ML estimates (not first-principles results).

compound, method, remark, ΔE_f [eV/atom]
amorphous Sn0.66Zr0.2W0.14O2.14, ML-r2SCAN+rVV10, a learned potential made the glass, -2.18
amorphous B25Cr8N67, ML-r²SCAN, a learned potential made the glass, -0.60
amorphous Sb21Hf34S31Se14, ML-r2SCAN+rVV10, a learned potential made the glass, -1.07
amorphous Al0.4Ta0.3Zr0.3O1.95, ML-r2SCAN+rVV10, a learned potential made the glass, -3.28
amorphous Zn0.85Si0.15O1.15, ML-r2SCAN+rVV10, a learned potential made the glass, -1.85
amorphous Nb0.55Sn0.33Zr0.12O2.275, ML-r2SCAN+rVV10, a learned potential made the glass, -2.61
amorphous Sn61Zn26Ga8Al5 oxide, ML-r2SCAN+rVV10, a learned potential made the glass, -1.80
amorphous Sn75In13Si12 oxide, ML-r2SCAN+rVV10, a learned potential made the glass, -1.87
amorphous Ti0.63Zn0.37O1.63, ML-r2SCAN+rVV10, a learned potential made the glass, -2.83
amorphous S20Sb32Ta48, ML-r2SCAN+rVV10, a learned potential made the glass, -0.24
amorphous Si93Te7 oxynitride with 55% N, ML-r2SCAN+rVV10, a learned potential made the glass, -1.73
amorphous Al55H38O7 (ρ = 1.844 g/cm³), ML-r2SCAN+rVV10, a learned potential made the glass, -0.45
amorphous Si0.59Ta0.27Zr0.14O2.135, ML-r2SCAN+rVV10, a learned potential made the glass, -3.05
amorphous Ge28S28Se44, ML-r2SCAN+rVV10, a learned potential made the glass, -0.21
amorphous La47Sr31Zr22 oxide, ML-r2SCAN+rVV10, a learned potential made the glass, -3.53
amorphous La0.53Si0.47OxNy (N/(N+O) = 0.2), ML-r2SCAN+rVV10, a learned potential made the glass, -3.05
amorphous Zn0.49Ga0.27In0.24O1.255, ML-r2SCAN+rVV10, a learned potential made the glass, -1.73
amorphous Ta89Bi11 oxide, ML-r2SCAN+rVV10, a learned potential made the glass, -2.90
amorphous Ga0.8B0.2OxNy (N/(N+O) = 0.54), ML-r2SCAN+rVV10, a learned potential made the glass, -1.25
amorphous La0.73Hf0.19Si0.08O1.635, ML-r2SCAN+rVV10, a learned potential made the glass, -3.69
amorphous B0.73Si0.2Nb0.07O1.67, ML-r2SCAN+rVV10, a learned potential made the glass, -2.64
amorphous Ga14Se55Ti31, ML-r2SCAN+rVV10, a learned potential made the glass, -0.93
amorphous In0.69Ga0.21Sn0.1O1.55, ML-r2SCAN+rVV10, a learned potential made the glass, -1.82
amorphous Ge39Se28Si33, ML-r2SCAN+rVV10, a learned potential made the glass, -0.01
amorphous B67Ga33 oxide, ML-r2SCAN+rVV10, a learned potential made the glass, -2.31
amorphous Ti47Hf44Al9 oxide, ML-r2SCAN+rVV10, a learned potential made the glass, -3.48
amorphous Ba30B26Si22Al22 oxide, ML-r2SCAN+rVV10, a learned potential made the glass, -3.07
amorphous Si61Ti29Mo10 oxide, ML-r2SCAN+rVV10, a learned potential made the glass, -2.97
amorphous Zr0.74La0.21Ge0.05O1.895, ML-r2SCAN+rVV10, a learned potential made the glass, -3.62
amorphous H0.31C0.3Si0.25N0.14 (ρ = 2.577 g/cm³), ML-r2SCAN+rVV10, a learned potential made the glass, -0.17
amorphous Ga16P18S24Se42, ML-r2SCAN+rVV10, a learned potential made the glass, -0.27
amorphous H0.54C0.27Si0.19 (ρ = 1.668 g/cm³), ML-r2SCAN+rVV10, a learned potential made the glass, -0.12